Estimates, from a fitted model

Columns: ML-estimated melting point [kelvins]; ML-estimated modulus of compression [gigapascals]; ML-estimated coefficient of thermal conductivity [W/(m K)]; ML-estimated Debye temperature [K]; ML-estimated linear thermal expansion coefficient [10⁻⁶/K]
F 78 4.01 2.33 160 44
Nd0.15Er0.85H3 1300 81 3.63 420 13
TiP2 1600 151 12.7 640 10
Yb1.9Tm0.1Si2O7 2200 148 4.53 480 4.8
Cr15Ge4 1700 132 8.6 520 13
CdGa2Bi2S7 1100 37.4 0.75 220 10
CrAuGe 1100 103 5.5 230 17
Pd3Sb2S2 990 76 10.0 190 13
ScN2 [No. 191] 1900 180 25.5 700 8
HoGd3 1500 37.9 6.9 180 11
Hf3Si2S6 1600 74 7.7 300 9
AgBiO2 [No. 225] 1200 64 1.61 190 10
LiNdO2 1900 108 2.47 420 15
MnAlGaTe4 1100 32.3 2.10 200 9
Nd6As2P2S15 1400 55 1.07 270 12
K2LaF5 1200 41.9 1.87 310 26
Ti0.5Ta0.5C 3600 293 41.7 710 7.3
HgHCl 320 14.2 0.82 120 35
LiB2Mo4 2100 225 28.0 510 8
Zr3In5Ni3Au8 1300 134 12.0 200 14
YAu5 1500 130 36.1 190 14
Cd3Pd2Br10 690 19.9 0.99 140 22
LiGaSi3Sn3Se11 940 27.9 0.64 200 14
GdP0.9595Ta0.0505O0.015 2400 94 3.89 320 10